# Properties predicted by machine learning for materials that may not exist

According to ML-r2SCAN+rVV10, S4H12F10N2Th2 (P21/c) has a distance to the next conduction band of 0.01 eV. At the ML-r2SCAN+rVV10 level, La₄AtIBr₂O₄ (P4mm) shows a distance to the next conduction band of 0.09 eV. At the ML-DFT-r2SCAN level, CaPo(BO₃)₂ (R-3) shows a distance to the next conduction band of 0.59 eV. At the ML-r2SCAN+rVV10 level, Cs₆HBr₅ (C2/m) shows a distance to the next conduction band of 0.38 eV. At the ML-r2SCAN+rVV10 level, C₉H₃Br₃N₄O₅ (P2₁) shows a distance to the next conduction band of 0.00 eV. At the ML-r2SCAN+rVV10 level, C₈Br₈CuF₆O₄Sb (P-1) shows a distance to the next conduction band of 0.37 eV. According to ML-DFT-r2SCAN, the sodium aluminum tungsten oxide NaAlW₂O₈ (C2/c) has a distance to the next conduction band of 0.03 eV. According to ML-r2SCAN+rVV10, PdCl3F (C2/m) has a distance to the next conduction band of 0.18 eV. At the ML-r2SCAN+rVV10 level, BeC6O14 (Fdd2) shows a distance to the next conduction band of 0.02 eV. At the ML-DFT-r2SCAN level, CaZn2Te3 (Immm) shows a distance to the next conduction band of 0.68 eV. According to ML-DFT-r2SCAN, Sr3US4O2 (P21) has a distance to the next conduction band of 0.02 eV. According to ML-r2SCAN+rVV10, the potassium thallium mercury bromide KTlHg₂Br₄ (P1) has a distance to the next conduction band of 0.70 eV. According to ML-r2SCAN+rVV10, Si₁₆H₁₂N₂ (P2₁/c) has a distance to the next conduction band of 0.04 eV. According to ML-r2SCAN+rVV10, Al₃O₃N (R-3m) has a distance to the next conduction band of 1.53 eV. At the ML-r2SCAN+rVV10 level, the hafnium tungsten oxide HfW₂O₈ (P-3m1) shows a distance to the next conduction band of 0.06 eV. According to ML-r2SCAN+rVV10, C₁₄H₁₆O₂Pd (C222₁) has a distance to the next conduction band of 0.02 eV. According to ML-DFT-r2SCAN, the cesium aluminum fluoride Cs₃AlF₆ (Fm-3m) has a distance to the next conduction band of 0.96 eV. At the ML-r2SCAN+rVV10 level, Cs2RbInSb2 (Ibam) shows a distance to the next conduction band of 0.19 eV. At the ML-r2SCAN+rVV10 level, InI₂F (Immm) shows a distance to the next conduction band of 2.46 eV. According to ML-DFT-r2SCAN, Na₃Ca₄Tl₃Sb₂S₁₂ (C2/m) has a distance to the next conduction band of 0.56 eV. At the ML-DFT-r2SCAN level, the rubidium silver gallium oxide Rb₂AgGaO₃ (C2/m) shows a distance to the next conduction band of 1.70 eV. At the ML-r2SCAN+rVV10 level, Ac4Sc2Se9 (P21/m) shows a distance to the next conduction band of 0.22 eV. According to ML-r2SCAN+rVV10, the strontium cerium iodide SrCeI₆ (C2/m) has a distance to the next conduction band of 0.06 eV. According to ML-DFT-r2SCAN, HoWO4I (P-1) has a distance to the next conduction band of 0.22 eV. According to ML-DFT-r2SCAN, La3GaO2S3 (Pnma) has a distance to the next conduction band of 0.03 eV. At the ML-r2SCAN+rVV10 level, Cs₁₆SbAs₃Se₂ (Immm) shows a distance to the next conduction band of 0.47 eV. According to ML-r2SCAN+rVV10, Sn₂(PO₄)F (P2₁/c) has a distance to the next conduction band of 0.03 eV. According to ML-r2SCAN+U+rVV10, C₆H₁₈N₂O₁₀Te₂Ni₂ (P2₁/c) has a distance to the next conduction band of 0.00 eV. According to ML-DFT-r2SCAN, B₄Al₂O₉ (P-3c1) has a distance to the next conduction band of 0.30 eV. At the ML-DFT-r2SCAN level, AgAlP₂S₆ (C2) shows a distance to the next conduction band of 0.50 eV. According to ML-r2SCAN+rVV10, Mg₃Zn₂HgSb₄S₁₂ (C2/m) has a distance to the next conduction band of 0.16 eV. According to ML-r2SCAN+rVV10, Ag2ZnBr4 (I-42m) has a distance to the next conduction band of 2.65 eV.